Learned estimates of DFT results.

Calculations on TiV2O4 (space group Imma) with ML-r2SCAN+U (remark: without LO-TO splitting) yield a top optical phonon of 645 cm⁻¹.